The following values are all machine-learning estimates of the named functional's results, rather than calculations or measurements. Some random noise has been added.

Turning to a defect pair of the O vacancy and Re at the Mg position in MgO, the ML-hybrid DFT (HSE06) binding energy of the complex (energy cost of separating the pair) for neutral defects amounts to 2.1 eV.
Evaluating the E_bind (neutral pair from neutral constituents, positive = bound) for Ge on Zn's site next to interstitial Li in zinc-blende ZnS (F-43m) with ML-hybrid DFT (HSE06) gives about 1.1 eV.
The predicted relaxed separation energy per unit area for Ag(001) on Si-terminated V₃Si(111) (A15 type) with O impurities at 1.1e15 cm⁻² between them (remark: not checked against measurements), using ML-DFT (r2SCAN), is 0.5 J/m^2.
For reference, the ML-hybrid DFT (HSE06) E_bind (neutral pair from neutral constituents, energy cost of separating the pair) for Re on Al's site next to interstitial N in rhombohedral LaAlO3 (R-3c) is about 1.9 eV.
At the ML-hybrid DFT (HSE06) level, the interstitial trapping energy for the Fe_i defect added to a vacancy with two Bi on neighbouring lattice sites in diamond cubic Si (Fd-3m) (remark: all defects neutral) is about 2.01 eV.
The ML-hybrid DFT (HSE06) result for the interstitial binding energy (relative to the existing neutral cluster and a distant neutral interstitial, positive if bound) of the complex formed when a single Pt interstitial joins a monovacancy with one Be substituted in its first shell in α-Ge is 4.6 eV.
In the ML-hybrid DFT (HSE06) description of diamond cubic Si (Fd-3m) containing a single Co interstitial attached to the vacancy-centred AlV cluster, the incremental binding energy (separate cluster and interstitial minus the combined complex, all neutral) is about 2.94 eV.
With ML-hybrid DFT (HSE06), the E_bind (neutral pair from neutral constituents, > 0 is attractive) for sodium at an interstitial site paired with indium at a substitutional site in C (Fd-3m) is 4.3 eV.
For the vacancy–chromium complex (v_In–Cr_In) in IGZO (P2/m, no. 10, an ordered alloy), the ML-hybrid DFT (HSE06) binding energy of the complex (positive means attraction) for neutral pair from neutral constituents is 2.02 eV.
Modelling a monovacancy with two C and two Ga substituted in its first shell in silicon-I with ML-hybrid DFT (HSE06), one finds that the overall cluster binding energy (all species neutral, positive when more stable than the fully separated parts) is 3.6 eV.
[ML-r2SCAN+rVV10] The work of separation after relaxation for the Cu₃Au(111)/VB(101) (CrB type) interface after the addition of an amount of N equivalent to 0.67 ML (remark: this method has passed no lab check, and failed one on pairs that react) is about 1.4 J/m^2.
The binding energy (positive if they attract) (between neutral defects) for the bromine-hafnium pair (Br_O–Hf_Al) in theta-Al2O3, according to ML-hybrid DFT (HSE06), is 0.2 eV.
Density functional theory with ML-hybrid DFT (HSE06) puts the pair binding energy (neutral pair from neutral constituents, isolated defects minus complex) for the W_Si–Ti_Si pair in 4H-silicon carbide at 0.8 eV.
